Estimated by a model fitted to DFT

Ir3Ge7(100) (Im-3m) grown on LiBr(100) (Fm-3m) by ML-estimated r2SCAN+rVV10 (remark: this method failed a lab check: work of separation) => work of separation 0.33 J/m²
YSi2(103) (I41/amd) grown on CaHCl(001) (P4/nmm) by ML-estimated r2SCAN+rVV10 (remark: this method failed a lab check: work of separation) => work of separation 0.26 J/m²
R-3c Ni3C(11-23) on Pm-3m LuMg(110) by ML-estimated r2SCAN+rVV10 => work of separation 4.04 J/m²
MoO2(010) (P21/c) grown on Si2N2O(100) (Cmc21) by ML-estimated r2SCAN+rVV10 (remark: this method failed a lab check: work of separation) => work of separation 3.25 J/m²
I4/mmm Gd2BiO2(103) on P-6m2 MoC(10-10) by ML-estimated r2SCAN+rVV10 => work of separation 1.84 J/m²
Sb(0001) on Y-ended YB2(0001) (aluminium diboride structure) by ML-estimated r2SCAN+rVV10 (remark: this method has passed no lab check, and failed one on pairs that react) => work of separation 1.47 J/m²
TiSi(001) (Pnma) grown on SnO2(100) (P42/mnm) by ML-estimated r2SCAN+rVV10 (remark: this method failed a lab check: work of separation) => work of separation 2.17 J/m²
Pm-3m NdZn(100) on Pmmn Cu3Al(100) by ML-estimated r2SCAN+rVV10 => work of separation 2.43 J/m²